1. NTa₄Zn₂ (Fd3̄m, No. 227): ML-r²SCAN mean phonon frequency 210 cm-1